Estimated by a model fitted to DFT

We ran ML-predicted HSE06 on Sr on Al's site next to interstitial H in 2H-AlN and found that its binding energy when E_F lies at the valence band's top is 0.52 eV.
We ran ML-predicted HSE06 on the 1NN complex of a vacancy left by a missing Si atom with an extra Fe atom between lattice sites in diamond cubic Si (Fd-3m) and found that its charge-conserving binding energy for v_Si(-2) + Fe_i(0) → v_Si–Fe_i(-2) is 1.92 eV.
We ran ML-predicted DFT-HSE06 on a Mg substitutional on Hf neighboring a vanadium interstitial in monoclinic HfO2 and found that its binding energy (n-type limit, EF = Ec, positive = bound) is -0.12 eV.
When P on the O site next to an extra, interstitial Ga atom in β-Ga2O3 is calculated with surrogate HSE06, the fixed-charge binding energy (q = 0) is 1.13 eV.
When a nearest-neighbor pair of interstitial Be and Zr replacing a Ga atom in wurtzite GaN is calculated with ML-estimated HSE06, the reaction energy gain for Zr_Ga(+1) + Be_i(+2) + 2 e⁻ → Zr_Ga–Be_i(+1) is -0.08 eV.
When the F_O-P_O pair in α-Al2O3 (R-3c) is calculated with ML-HSE06, the binding energy (attraction positive) for F_O(-1) + P_O(-1) → F_O–P_O(-2) is 0.65 eV.
When the C_i-Li_i pair in diamond-cubic Ge (Fd-3m) is calculated with estimated HSE06, the binding energy at E_F = the valence band's top is 0.48 eV.
We ran ML-HSE06 on a complex of Sb at a C site and substitutional Se on the Si sublattice in 3C-SiC (F-43m) and found that its fixed-charge binding energy (q = 0) is 0.24 eV.
We ran surrogate HSE06 on a complex of the P_C substitutional defect and one Te atom in place of a host C atom at nearest-neighbour separation in cubic diamond (C) and found that its association energy for P_C(0) + Te_C(0) + e⁻ → P_C–Te_C(-1) is 1.72 eV.
We ran ML-HSE06 on substitutional P on the Zn sublattice paired with a V_Zn vacancy in wurtzite ZnO (P63mc) and found that its fixed-charge binding energy (q = +2) is 2.24 eV.
When substitutional Re on the Hf site paired with the S-on-O substitution at nearest-neighbour distance in Hf0.5Zr0.5O2 in hafnia's polar orthorhombic form, with Hf and Zr in alternate (001) planes is calculated with ML-HSE06, the complex binding energy for total charge +1 is 0.63 eV.
When Y at a Si site beside a P_Si substitution in α-quartz SiO2 (P3221) is calculated with surrogate HSE06, the binding energy (positive if they attract) (P_Si(+1) + Y_Si(+1) → P_Si–Y_Si(+2)) is 0.11 eV.
When substitutional Nb on the Zr site and Cl at a site normally held by O on neighbouring sites in monoclinic ZrO2 (P21/c) is calculated with ML-estimated HSE06, the binding energy evaluated at the conduction band's bottom is 0.53 eV.
We ran surrogate HSE06 on the Cl_O-Nb_Ce pair in fluorite CeO2 and found that its binding energy of the complex formed via Cl_O(+1) + Nb_Ce(+1) → Cl_O–Nb_Ce(+2) is 0.49 eV.
When the As_In substitutional defect adjacent to one Zr atom in place of a host In atom in zinc-blende InP (F-43m) is calculated with surrogate HSE06, the defect-pair binding energy for As_In(+1) + Zr_In(+1) → As_In–Zr_In(+2) is -0.18 eV.
When Al on B's site next to Cd on B's site in h-BN is calculated with estimated HSE06, the binding energy associated with Al_B(0) + Cd_B(-1) → Al_B–Cd_B(-1) is 0.06 eV.
We ran surrogate HSE06 on the first-neighbour pair formed by the Ca_W substitutional defect and Nb occupying one W site in 2H-WSe2 and found that its energy gain upon Ca_W(-3) + Nb_W(-1) → Ca_W–Nb_W(-4) is -1.25 eV.